Calculated results with some random noise added

Calculations on substitutional Zn on the Ga sublattice beside substitutional Si on the Ga sublattice in wurtzite GaN (P63mc) with approximate HSE06 yield a binding energy (positive if they attract) (Fermi level at the valence band's top) of -0.03 eV.